These notes report only estimates from a machine-learned model of what the named methods would give, not calculations or measurements. Some random noise has been added.

Entry for Be on the Si sublattice at an interface site in the Cu3Se2 (relaxed from COD 9009856)/Si(001) stack (remark: an idealized interface): ML-estimated r2SCAN interface segregation energy (referenced to the dopant inside the semiconductor, negative if the best interface site attracts it) = -1.4 eV.
The ML-estimated r2SCAN value of the dopant segregation energy for a single Sn atom replacing Si in the interfacial region of NiGa/SiGe(001) (remark: an idealized interface) is about 0.0 eV.
Modelling the AuZn/Ge(001) interface with the Mg-on-Ge substitution (remark: an idealized interface) with ML-estimated r2SCAN, one finds that the interfacial segregation energy is about -1.9 eV.
According to ML-estimated r2SCAN, the interfacial segregation energy for C substituting for Si placed at the Co-on-Si(001) interface (remark: an idealized interface) equals -1.0 eV.
The ML-estimated r2SCAN functional places the interface segregation energy (referenced to the dopant inside the semiconductor, negative if the best interface site attracts it) for B on the Ge sublattice at the interface between HfSi (FeB type) and Ge(110) (remark: an idealized interface) at -1.15 eV.
With the ML-estimated r2SCAN functional, the segregation energy (best interface site versus semiconductor bulk, negative values favour pile-up) for the C-on-Si substitution at the interface of LaSi (FeB type) on SiGe(001) (remark: an idealized interface) works out to -0.4 eV.
The ML-estimated r2SCAN result for the dopant segregation energy (positive if the dopant prefers the semiconductor interior to every interface site) of TiPdGe (relaxed from COD 8102974) on SiGe(001) with the O interstitial at the interface (remark: an idealized interface) is about -0.82 eV.
The predicted dopant segregation energy (positive if the dopant prefers the semiconductor interior to every interface site) for S on the Si sublattice at the interface between Ru and Si(110) (remark: an idealized interface), using ML-estimated r2SCAN, is -2.0 eV.
The ML-estimated r2SCAN result for the interface segregation energy (lowest-energy interface site minus semiconductor bulk site) of S on the Si sublattice at the interface that Si(001) forms with HfNi2Si2 (remark: an idealized interface) is about -1.9 eV.
System: the Co interstitial in the interfacial region of LuSi/SiGe(001) (remark: an idealized interface); functional: ML-estimated r2SCAN; segregation energy (final minus initial energy as the dopant leaves the semiconductor interior for the best interface site): -1.51 eV.
In ML-estimated r2SCAN, the interfacial segregation energy (energy at the preferred interface site, taking the semiconductor interior as zero) associated with one Ag atom in an interstitial position where LaGe meets Si(111) (remark: an idealized interface) is -2.0 eV.
The ML-estimated r2SCAN prediction for the best-site segregation energy of the Zn_Ge substitutional defect at the interface between amorphous La2O3 and Ge(001) (remark: an idealized interface; a learned potential made the glass) is about -0.5 eV.
Result for Bi occupying one Si site in the interfacial region of NiGe/Si(110) (remark: an idealized interface), ML-estimated r2SCAN level, best-site segregation energy (interface minus semiconductor interior): -1.42 eV.
Entry for an interstitial Na atom in the interfacial region of GdSi2/Ge(001) (remark: an idealized interface): ML-estimated r2SCAN dopant segregation energy = -1.6 eV.
The dopant segregation energy (best interface site relative to the semiconductor interior, negative if the interface is preferred) obtained with ML-estimated r2SCAN for an interstitial H atom at the boundary between SiGe(001) and a film of Sb (remark: an idealized interface) is -0.6 eV.
The short answer is that the ML-estimated r2SCAN dopant segregation energy (positive if the dopant prefers the semiconductor interior to every interface site) for an interstitial Al atom at the interface that Ge(001) forms with YGe (remark: an idealized interface) is -2.63 eV.
This section concerns one Ge atom in place of a host Si atom where amorphous Si0.7Ge0.3O2 meets Si(001) (remark: an idealized interface; a learned potential made the glass), whose segregation energy (energy change on moving the dopant from inside the semiconductor to its most stable interface site) in ML-estimated r2SCAN is -0.06 eV.
